Estimates, from a fitted model

compound | ML-estimated band-gap energy [electron-volts]
Sm3CdFeS7: 1.36
Rb4Al4C19 (rubidium aluminum carbide): 3.26
Rb1.7Cs0.3HYCl6: 6.58
Dy0.8Lu0.2VO4 (dysprosium lutetium vanadium oxide): 3.65
CoCaNdS4 (cobalt calcium neodymium sulfide): 1.40
Cr0.95B0.05I3: 0.99
rhombohedral Ge2Se6Sn (R3, #146): 1.95
MgSb2Se4: 1.03
Y2HgSe4 (yttrium mercury selenide): 1.30
CuTeI: 1.44
CdCu2Sn0.96Ge0.04Se4: 0.95
SrLiSeF: 4.31
LiGd2VF12 (lithium gadolinium vanadium fluoride): 4.58
Ge4H19Hg7N4Rb19Se19: 1.98
NaP2S10Tm3: 2.79
AlCuNSe: 1.49
Sb1.9As0.1Se3: 1.14
Ta2PdO6: 2.14
Ca5Al4Te4Se7: 2.63
Sr2Sc2In4Se11 (strontium scandium indium selenide): 1.80
N7ScSi4Sr: 4.58
K2RbYCl6 (potassium rubidium yttrium chloride): 6.56
Mo0.1W0.9O2 (molybdenum tungsten oxide): 1.03
Li3InSe3 (lithium indium selenide): 2.82